- β-(Al0.75Ga0.25)2O3/β-Al0.25In0.5Ga1.25O3 heterojunction on a (010) β-AlIn0.5Ga0.5O3 substrate: an ML model of a dielectric-dependent hybrid+SOC (remark: this method failed a lab check) E_v(β-Al1.5Ga0.5O3) - E_v(β-Al0.25In0.5Ga1.25O3) -0.25 eV
- Ba0.5Ca0.5HfO3/Y0.5Bi0.5Al0.25Sc0.75O3 heterojunction on a (001) Ca0.5Pb0.5HfO3 substrate: an ML model of a dielectric-dependent hybrid+SOC (remark: this method failed a lab check) E_v(Ba0.5Ca0.5HfO3) - E_v(Y0.5Bi0.5Al0.25Sc0.75O3) -1.48 eV
- β-Al0.75In0.5Ga0.75O3/β-(In0.125Ga0.875)2O3 heterojunction on a (010) β-Ga2O3 substrate: an ML model of a dielectric-dependent hybrid+SOC (remark: this method failed a lab check) E_v(β-Al0.75In0.5Ga0.75O3) - E_v(β-In0.25Ga1.75O3) 0.08 eV
- Ba0.5Pb0.5TiO3/KTaO3 heterojunction on a (001) NdGaO3 substrate: an ML model of a dielectric-dependent hybrid+SOC (remark: this method failed a lab check) E_v(Ba0.5Pb0.5TiO3) - E_v(KTaO3) 1.32 eV
- BaTiO3/Sr0.5Pb0.5ZrO3 heterojunction on a (001) Sr0.5Pb0.5Sn0.75Ti0.25O3 substrate: an ML model of a dielectric-dependent hybrid+SOC (remark: this method failed a lab check) E_v(BaTiO3) - E_v(Sr0.5Pb0.5ZrO3) -0.63 eV
- SrHfO3/Sr0.5Ca0.5Sn0.25Ti0.75O3 heterojunction on a (001) KNb0.5Sb0.5O3 substrate: an ML model of a dielectric-dependent hybrid+SOC (remark: this method failed a lab check) E_v(SrHfO3) - E_v(Sr0.5Ca0.5Sn0.25Ti0.75O3) -0.37 eV
- KTa0.5Sb0.5O3/CaHf0.75Ti0.25O3 heterojunction on a (001) SrTiO3 substrate: an ML model of a dielectric-dependent hybrid+SOC (remark: this method failed a lab check) E_v(KTa0.5Sb0.5O3) - E_v(CaHf0.75Ti0.25O3) -0.48 eV
- SrSnO3/Ca0.5Pb0.5SnO3 on LaSc0.5Lu0.5O3(001): an ML model of a dielectric-dependent hybrid+SOC (remark: this method failed a lab check) E_v(SrSnO3) - E_v(Ca0.5Pb0.5SnO3) -1.15 eV
- CaZr0.75Hf0.25O3/K0.5Ag0.5Ta0.5Nb0.5O3 heterojunction on a (001) KTaO3 substrate: an ML model of a dielectric-dependent hybrid+SOC (remark: this method failed a lab check) E_v(CaZr0.75Hf0.25O3) - E_v(K0.5Ag0.5Ta0.5Nb0.5O3) -0.70 eV
- K0.5Ag0.5NbO3/LaScO3 on BaTiO3(001): an ML model of a dielectric-dependent hybrid+SOC (remark: this method failed a lab check) E_v(K0.5Ag0.5NbO3) - E_v(LaScO3) 0.38 eV
- SrZr0.25Sn0.75O3/Ba0.5Pb0.5TiO3 on BiInO3(001): an ML model of a dielectric-dependent hybrid+SOC (remark: this method failed a lab check) E_v(SrZr0.25Sn0.75O3) - E_v(Ba0.5Pb0.5TiO3) -1.31 eV
- PbSnO3/KTa0.75Sb0.25O3 on La0.5Y0.5ScO3(001): an ML model of a dielectric-dependent hybrid+SOC (remark: this method failed a lab check) E_v(PbSnO3) - E_v(KTa0.75Sb0.25O3) 0.77 eV
- La0.5Bi0.5Sc0.75In0.25O3/Ba0.5Pb0.5TiO3 heterojunction on a (001) KTaO3 substrate: an ML model of a dielectric-dependent hybrid+SOC (remark: this method failed a lab check) E_v(La0.5Bi0.5Sc0.75In0.25O3) - E_v(Ba0.5Pb0.5TiO3) 0.08 eV
- K0.5Na0.5NbO3/La0.5Bi0.5Al0.25Lu0.75O3 heterojunction on a (001) Ba0.5Pb0.5TiO3 substrate: an ML model of a dielectric-dependent hybrid+SOC (remark: this method failed a lab check) E_v(K0.5Na0.5NbO3) - E_v(La0.5Bi0.5Al0.25Lu0.75O3) -1.01 eV
- K0.5Na0.5TaO3/BaSn0.25Ge0.75O3 heterojunction on a (001) BaZrO3 substrate: an ML model of a dielectric-dependent hybrid+SOC (remark: this method failed a lab check) E_v(K0.5Na0.5TaO3) - E_v(BaSn0.25Ge0.75O3) -0.10 eV
- β-(In0.125Ga0.875)2O3/β-Al0.75In0.5Ga0.75O3 heterojunction on a (010) β-Al1.25In0.5Ga0.25O3 substrate: an ML model of a dielectric-dependent hybrid+SOC (remark: this method failed a lab check) E_v(β-In0.25Ga1.75O3) - E_v(β-Al0.75In0.5Ga0.75O3) -0.07 eV
- β-Al0.75In0.25GaO3/β-Al1.25In0.5Ga0.25O3 on β-Al0.75Ga1.25O3(010): an ML model of a dielectric-dependent hybrid+SOC (remark: this method failed a lab check) E_v(β-Al0.75In0.25GaO3) - E_v(β-Al1.25In0.5Ga0.25O3) 0.15 eV
- KTaO3/Sr0.5Pb0.5Hf0.25Ti0.75O3 heterojunction on a (001) KTaO3 substrate: an ML model of a dielectric-dependent hybrid+SOC (remark: this method failed a lab check) E_v(KTaO3) - E_v(Sr0.5Pb0.5Hf0.25Ti0.75O3) -0.99 eV
- PbZr0.5Sn0.5O3/PbSnO3 heterojunction on a (001) Ba0.5Ca0.5Zr0.75Ti0.25O3 substrate: an ML model of a dielectric-dependent hybrid+SOC (remark: this method failed a lab check) E_v(PbZr0.5Sn0.5O3) - E_v(PbSnO3) 0.14 eV
- K0.5Ag0.5SbO3/La0.5Bi0.5InO3 heterojunction on a (001) LaInO3 substrate: an ML model of a dielectric-dependent hybrid+SOC (remark: this method failed a lab check) E_v(K0.5Ag0.5SbO3) - E_v(La0.5Bi0.5InO3) -0.22 eV
- PbSn0.5Ti0.5O3/CaZrO3 heterojunction on a (001) Ba0.5Pb0.5Sn0.5Ti0.5O3 substrate: an ML model of a dielectric-dependent hybrid+SOC (remark: this method failed a lab check) E_v(PbSn0.5Ti0.5O3) - E_v(CaZrO3) 1.08 eV
- La0.5Y0.5ScO3/K0.5Na0.5TaO3 heterojunction on a (001) BaSnO3 substrate: an ML model of a dielectric-dependent hybrid+SOC (remark: this method failed a lab check) E_v(La0.5Y0.5ScO3) - E_v(K0.5Na0.5TaO3) -0.13 eV
- BiScO3/NaTaO3 heterojunction on a (001) Sr0.5Pb0.5ZrO3 substrate: an ML model of a dielectric-dependent hybrid+SOC (remark: this method failed a lab check) E_v(BiScO3) - E_v(NaTaO3) 0.52 eV
- YScO3/La0.5Y0.5ScO3 on LaInO3(001): an ML model of a dielectric-dependent hybrid+SOC (remark: this method failed a lab check) E_v(YScO3) - E_v(La0.5Y0.5ScO3) 0.07 eV
- β-AlGaO3/β-AlIn0.5Ga0.5O3 heterojunction on a (010) β-Al0.5Ga1.5O3 substrate: an ML model of a dielectric-dependent hybrid+SOC (remark: this method failed a lab check) E_v(β-AlGaO3) - E_v(β-AlIn0.5Ga0.5O3) 0.00 eV
- β-Al0.5In0.25Ga1.25O3/β-AlGaO3 heterojunction on a (010) β-Al1.5Ga0.5O3 substrate: an ML model of a dielectric-dependent hybrid+SOC (remark: this method failed a lab check) E_v(β-Al0.5In0.25Ga1.25O3) - E_v(β-AlGaO3) 0.19 eV
- PbHf0.25Ge0.75O3/LaAlO3 on La0.5Bi0.5Al0.75Sc0.25O3(001): an ML model of a dielectric-dependent hybrid+SOC (remark: this method failed a lab check) E_v(PbHf0.25Ge0.75O3) - E_v(LaAlO3) 0.89 eV
- SrSnO3/SrZr0.75Hf0.25O3 on KNbO3(001): an ML model of a dielectric-dependent hybrid+SOC (remark: this method failed a lab check) E_v(SrSnO3) - E_v(SrZr0.75Hf0.25O3) -0.22 eV
- PbTiO3/K0.5Na0.5NbO3 on LSAT(001): an ML model of a dielectric-dependent hybrid+SOC (remark: this method failed a lab check) E_v(PbTiO3) - E_v(K0.5Na0.5NbO3) 1.30 eV
- Sr0.5Pb0.5Zr0.5Hf0.5O3/NaNbO3 heterojunction on a (001) Ba0.5Sr0.5TiO3 substrate: an ML model of a dielectric-dependent hybrid+SOC (remark: this method failed a lab check) E_v(Sr0.5Pb0.5Zr0.5Hf0.5O3) - E_v(NaNbO3) 0.87 eV
- Ca0.5Pb0.5SnO3/AgTaO3 heterojunction on a (001) SrSnO3 substrate: an ML model of a dielectric-dependent hybrid+SOC (remark: this method failed a lab check) E_v(Ca0.5Pb0.5SnO3) - E_v(AgTaO3) 0.12 eV
- SrZr0.25Ge0.75O3/SrZr0.5Sn0.5O3 heterojunction on a (001) BaSnO3 substrate: an ML model of a dielectric-dependent hybrid+SOC (remark: this method failed a lab check) E_v(SrZr0.25Ge0.75O3) - E_v(SrZr0.5Sn0.5O3) 0.75 eV